Machine-learning estimates, not calculations

ZnAl2Te4 (100) on a SrS (100) substrate
functional: estimated r2SCAN+rVV10
work of separation: 0.26 J/m²

Ir2P (110) on a KHoS2 (10-14) substrate
functional: estimated r2SCAN+rVV10
remark: this method failed a lab check: work of separation
work of separation: 1.4 J/m²